Neural-network predictions for possibly hypothetical materials.

Formula  Space group  Theory  Result
Co<sub>3</sub>Al<sub>3</sub>Si<sub>4</sub>  Im-3m, cubic  ML-DFT-r2SCAN  Debye characteristic temperature 526 K
BiP7Se12  C2/m  ML-r²SCAN+rVV10 and r²SCAN  total infrared intensity 8848 km/mol